Throughout this document, values are a machine-learned model's estimates of what the named functional would produce, not calculations or measurements. Some random noise has been added.

The ML-predicted r²SCAN prediction for the separation energy per unit area (after relaxation, impurity kept on the side that minimizes the energy) of the titanium(0001)/Ga-terminated Ti2GaC(0001) junction incorporating Mn at a dose of 1.8e14 cm^-2 (remark: not checked against measurements) is 3.7 J/m2.
What does ML-predicted r²SCAN give for the separation energy per unit area (after relaxation, impurity kept on the side that minimizes the energy) of the gold(111)/vanadium monoboride (101) interface after the addition of F at a dose of 1.3e15 cm^-2 (remark: not checked against measurements)? 0.0 J/m2.
Checked the ML-predicted r2SCAN+rVV10 relaxed work of separation (impurity left on the energetically preferred surface) for molybdenum dioxide (010) coated with gold(001), with 1.2e15 S atoms per square centimetre at the boundary (remark: this method has passed no lab check, and failed one on pairs that react) and got 0.6 J/m2.
The predicted relaxed work of separation (cost per unit area of detaching the film, with the impurity on the more favourable face) for the thallium(0001)-on-tantalum disilicide (10-11) interface carrying 12.9 Mg atoms per square nanometre (remark: not checked against measurements), using ML-predicted r²SCAN, is about 1.1 J/m2.
If ML-predicted r2SCAN+rVV10 is used for the gallium(010)/Ta-terminated tungsten carbide-type tantalum nitride (10-11) interface after the addition of B at an areal density of 6.7 nm^-2 (remark: this method has passed no lab check, and failed one on pairs that react), the resulting work of separation (relaxed, with the impurity staying on whichever surface gives the lower energy) is 3.5 J/m2.
What does ML-predicted r²SCAN give for the interfacial work of separation (both surfaces relaxed, impurity retained by the one that binds it more strongly) of gold(111) deposited over Al at a coverage of 1.00 ML on Ti-terminated titanium diboride (0001) (remark: not checked against measurements)? 2.5 J/m2.
Estimated work of adhesion (energy per area to part the interface into relaxed surfaces, leaving the impurity where the energy is lower) for iridium(111)/BaO-terminated barium stannate (001) with C at 0.12 monolayer coverage between film and substrate (remark: this method failed a lab check: a work of adhesion's change between two substrates) (ML-predicted r2SCAN+rVV10): 1.25 J/m2.
Within ML-predicted r²SCAN, the interfacial work of separation (both surfaces relaxed, impurity retained by the one that binds it more strongly) for an interface holding 0.44 ML of O between nickel monoaluminide (110) and SrO-terminated strontium titanate (001) (remark: not checked against measurements) comes to 1.1 J/m2.
Q: What is the ML-predicted r²SCAN relaxed adhesion energy (work per area to split the interface, minimized over which surface keeps the impurity) for an interface holding F at an areal density of 14.3 nm^-2 between molybdenum(110) and Mo-terminated strontium molybdate(IV) (001) (remark: not checked against measurements)? A: about 1.0 J/m2.
